Mg5Pd (space group P4/mmm, No. 123) was studied in ML-r2SCAN, where its Drude plasma frequency equals 6.71 eV.
Within ML-r2SCAN, Ca2HfPt4Mg3 (space group P-4m2, No. 115) is found to have a Drude plasma frequency of 3.43 eV.
LaTa2Nb2N5 (space group Amm2, No. 38) was studied in ML-r2SCAN, from the Fermi surface, where its ⟨ω_p⟩ equals 1.94 eV.
Zr3Cr7Pd3W4 (space group P-421m, No. 113) was studied in ML-r2SCAN, where its Drude plasma frequency equals 1.90 eV.